Cs2NaAlBr6 (space group R-3m), T/K = 300
functional: ML-DFT (r2SCAN)
median group velocity of heat-carrying phonons: 1.42 km/s

SrMgOS (space group P4/nmm), T/K = 300
functional: ML-DFT (r2SCAN)
median group velocity of heat-carrying phonons: 3.04 km/s

Pb4GeSe5 (space group I4), T/K = 300
functional: ML-r2SCAN+rVV10
median group velocity of heat-carrying phonons: 1.43 km/s

BaMgSn2O6 (space group C2/c), T/K = 300
functional: ML-DFT (r2SCAN)
median group velocity of heat-carrying phonons: 2.53 km/s

Lu3YO6 (space group P21/m), T/K = 300
functional: ML-DFT (r2SCAN)
median group velocity of heat-carrying phonons: 2.67 km/s

LaY7S2N4O4 (space group P-1), T/K = 300
functional: ML-DFT (r2SCAN)
median group velocity of heat-carrying phonons: 3.01 km/s

KScO2 (space group R-3m), T/K = 300
functional: ML-DFT (r2SCAN)
median group velocity of heat-carrying phonons: 3.96 km/s

LaTeF (space group P63/mmc), T/K = 300
functional: ML-DFT (r2SCAN)
median group velocity of heat-carrying phonons: 2.05 km/s

Sr3FeRhSe6 (space group C2/m), T/K = 300
functional: ML-r2SCAN+U
median group velocity of heat-carrying phonons: 1.96 km/s

Ti3ZnGaNiO8 (space group P-1), T/K = 300
functional: ML-r2SCAN+U
median group velocity of heat-carrying phonons: 3.64 km/s

BiNi2BV2O10 (space group P-1), T/K = 300
functional: ML-r2SCAN+U
median group velocity of heat-carrying phonons: 2.76 km/s

Ba3ZrSi2O9 (space group R3m), at 300 K
functional: ML-DFT (r2SCAN)
median group velocity of heat-carrying phonons: 2.69 km/s

Mg9Sb6Te16Se2 (space group P-43n), T/K = 300
functional: ML-r2SCAN+rVV10
median group velocity of heat-carrying phonons: 1.47 km/s

Sr3GaRhO6 (space group R-3c), T/K = 300
functional: ML-r2SCAN+U
median group velocity of heat-carrying phonons: 3.16 km/s

Zn(AsF6)2 (space group P-1), at 300 K
functional: ML-r2SCAN+rVV10
median group velocity of heat-carrying phonons: 2.02 km/s

RuSiO6 (space group P21/c), T/K = 300
functional: ML-r2SCAN+rVV10
median group velocity of heat-carrying phonons: 2.55 km/s